Learned estimates of DFT results for materials that may not exist (not simulated directly).

crystal	symmetry	case	theory	remark	ionization potential [eV]
tetragonal Cu3Cs2Ga3P2S6	P-4m2, tetragonal	(110) face	ML-r2SCAN+rVV10	-	4.09
orthorhombic RbMgAsO4·6H2O	Pmn2_1, orthorhombic	(210) face	ML-DFT (r2SCAN)	-	6.34
orthorhombic BaSrZr2S6	Pmc2_1, orthorhombic	(110) face	ML-r2SCAN+rVV10	-	5.74
orthorhombic PbSc2O4	Pnma, orthorhombic	(100) face	ML-DFT (r2SCAN)	-	4.95
hexagonal SrCoOSe	P6_3mc, hexagonal	(10-10) face	ML-r2SCAN+rVV10	-	4.57
β-P4S3I2	-	(101) face	ML-r2SCAN+rVV10	-	6.10
monoclinic NaLaPdS3	C2/m, monoclinic	(001) face	ML-DFT (r2SCAN)	-	4.42
Na2Te·5H2O	Cmcm	(130) surface	ML-DFT (r2SCAN)	-	4.57
monoclinic K2Ti2VZnCl12	C2/c, monoclinic	(110) face	ML-r2SCAN+rVV10	-	4.96
orthorhombic Ca2CdSb2	Cmc2_1, orthorhombic	(130) face	ML-r2SCAN+rVV10	-	3.77
SmHfF7	P21/c	(10-1) surface	ML-DFT (r2SCAN)	4f levels left out	9.67
orthorhombic ZnGeN2	Pna2_1, orthorhombic	(100) face	ML-DFT (r2SCAN)	-	5.55